# A fitted model's guesses for possibly hypothetical materials (not first-principles results)

Q: What does ML-r2SCAN give for Li₈Ca₄LaZn₄As₃P₆ (space group P6₃/mmc)?
A: The predicted band-gap deformation potential dE_g/d ln V is 1.19 eV.

Q: What does ML-r2SCAN+rVV10 give for Ca₂F₂IBr (space group P4mm)?
A: The m* of holes parallel to the (001) plane is 1.01 m_0.

Task: estimate the ML-r2SCAN result for Li₅CuF₈ (space group R-3m).
Answer: cohesive energy with SOC 4.07 eV/atom

Task: estimate the ML-r2SCAN result for Nb₂Ga (space group P4₂/mnm).
Answer: ν 0.267

Q: What does ML-r2SCAN give for Zn₄B₆O₁₂Se (space group I-43m)?
A: The maximum thin-film energy harvesting figure of merit is 0.00 GPa.

Task: estimate the ML-r2SCAN result for Sr₂Li₂Sm₂Cl₁₀O (space group P1) (remark: 4f levels left out).
Answer: predicted band-gap deformation potential dE_g/d ln V 0.23 eV

Q: What does ML-r2SCAN give for Nd₃Fe₆SiRh₁₁ (space group P-42m)?
A: The imaginary dielectric function ε_2 (interband only) at 0.5 eV is 42.8.

Task: estimate the ML-r2SCAN result for Ni₅AlTe₈ (space group F-43m).
Answer: E-modulus 75 GPa